Machine-learning estimates, not calculations

[ML-predicted HSE06] rutile germanium(IV) oxide (P42/mnm), complex formed by a Ge vacancy defect and a Fe dopant on a Ge site: binding energy (positive if they attract) (Fe_Ge(-1) + v_Ge(-3) → Fe_Ge–v_Ge(-4)) = -0.04 eV
[ML-HSE06] 2H-MoS2 (P63/mmc), In on Mo's site next to a vacancy of Mo: binding energy (positive if they attract) (In_Mo(-2) + v_Mo(-1) → In_Mo–v_Mo(-3)) = 0.3 eV